Estimated by a model fitted to DFT

Compound; Symmetry; Case; Theory; Result
4H-silicon carbide; -; Cu_i-Al_C associate; estimated HSE06; binding energy (positive if they attract) (Al_C(0) + Cu_i(+1) → Al_C–Cu_i(+1)) 0.75 eV
baddeleyite-type hafnium oxide; -; N_O-As_O associate; surrogate HSE06; binding energy (positive if they attract) (As_O(+5) + N_O(+3) → As_O–N_O(+8)) 0.05 eV
cubic yttrium oxide; -; Zr_Y-Zn_Y associate; ML-predicted HSE06; binding energy (positive if they attract) (Zn_Y(-3) + Zr_Y(0) → Zn_Y–Zr_Y(-3)) 0.47 eV
rutile germanium dioxide; -; Cr_i-C_O associate; surrogate HSE06; binding energy (positive if they attract) (C_O(+2) + Cr_i(+2) → C_O–Cr_i(+4)) 0.37 eV
corundum (alumina); -; Sn_Al-Mg_Al associate; ML-HSE06; binding energy (positive if they attract) (Mg_Al(-1) + Sn_Al(-1) → Mg_Al–Sn_Al(-2)) -0.31 eV
diamond-cubic Ge; Fd-3m; Co on Ge's site next to Sb on Ge's site; surrogate HSE06; binding energy (positive if they attract) (Co_Ge(0) + Sb_Ge(+1) → Co_Ge–Sb_Ge(+1)) 0.22 eV
diamond cubic silicon; Fd-3m; H_i-F_i associate; surrogate HSE06; binding energy (positive if they attract) (Fermi level at the conduction band's bottom) 0.89 eV
wurtzite gallium nitride; P63mc; O_N-Hf_Ga associate; ML-predicted HSE06; binding energy (positive if they attract) (Fermi level at the valence band's top) -0.52 eV